Estimates for ideal, clean interfaces

[estimated r2SCAN+rVV10] P63/mmc WS2(0001) on Pnma YScO3(110): W_sep = 0.3 J/m2
[estimated r2SCAN+rVV10] Ga2Se3(010) (Cc) on top of CuGaS2(110) (I-42d): W_sep = 1.3 J/m2
[estimated r2SCAN+rVV10] TiAl3(001) (I4/mmm) on top of VNi3(101) (I4/mmm): W_sep = 4.7 J/m2
[estimated r2SCAN+rVV10] P213 CoSi(100) on F-43m CdSe(110) (remark: this method failed a lab check: work of separation): W_sep = 1 J/m2
[estimated r2SCAN+rVV10] I4/mmm NbPd3(001) on Pnma Sb2S3(100) (remark: this method failed a lab check: work of separation): W_sep = 2.4 J/m2
[estimated r2SCAN+rVV10] P4/mbm Ta3B2(110) on Fm-3m Ag(111): W_sep = 2.9 J/m2
[estimated r2SCAN+rVV10] Zr3Te(110) (I-4) on top of LiPb(11-20) (R-3m): W_sep = 2.2 J/m2
[estimated r2SCAN+rVV10] Nb4AlC3(0001) (P6_3/mmc) on top of Hf(0001) (P6_3/mmc): W_sep = 4.8 J/m2
[estimated r2SCAN+rVV10] GaN(110) (F-43m) on top of LaAlO3(10-14) (R-3c): W_sep = 2.4 J/m2
[estimated r2SCAN+rVV10] P42/mnm MoO2(100) on Pnnm CuSe2(010): W_sep = 0.8 J/m2
[estimated r2SCAN+rVV10] Ag2BaGeS4(001) (I-42m) on top of CaIr2P2(10-10) (P3_221): W_sep = 1.1 J/m2
[estimated r2SCAN+rVV10] V8N(100) (P4_2/mnm) on top of Pt6Si5(001) (P2_1/m): W_sep = 4.7 J/m2
[estimated r2SCAN+rVV10] Ti2AlC(0001) (P6_3/mmc) on top of Ca(110) (Fm-3m): W_sep = 1.8 J/m2
[estimated r2SCAN+rVV10] Pb(001) on ZrSi(111) (FeB structure) (remark: this method has passed no lab check, and failed one on pairs that react): W_sep = 1.4 J/m2
[estimated r2SCAN+rVV10] TiPtSn(110) (F-43m) on top of HfO2(100) (P4_2/nmc): W_sep = 1.9 J/m2
[estimated r2SCAN+rVV10] Pm-3m TiTc(100) on Fd-3m LuIr2(110): W_sep = 5 J/m2
[estimated r2SCAN+rVV10] ZrO2(111) (Fm-3m) on top of RbN3(100) (I4/mcm): W_sep = 0.6 J/m2
[estimated r2SCAN+rVV10] Co(0001) (P6_3/mmc) on top of CuAl(11-2) (C2/m): W_sep = 3.4 J/m2
[estimated r2SCAN+rVV10] ZrB2(0001) (P6/mmm) on top of Ba3As2O8(01-15) (R-3m) (remark: this method failed a lab check: work of separation): W_sep = 2.4 J/m2
[estimated r2SCAN+rVV10] RhSi(100) (P2_13) on top of ScSb(100) (Fm-3m): W_sep = 1.6 J/m2
[estimated r2SCAN+rVV10] Mg(0001) (P6_3/mmc) on top of W2C(010) (Pbcn): W_sep = 3.1 J/m2
[estimated r2SCAN+rVV10] SrMg2Bi2(0001) (P-3m1) on top of ZnSe(110) (F-43m): W_sep = 0.6 J/m2
[estimated r2SCAN+rVV10] GaAs(100) (F-43m) on top of CuAlTe2(001) (I-42d): W_sep = 1.5 J/m2
[estimated r2SCAN+rVV10] Pd3B(001) (Pnma) on top of FeP2(001) (Pnnm) (remark: this method failed a lab check: work of separation): W_sep = 2.9 J/m2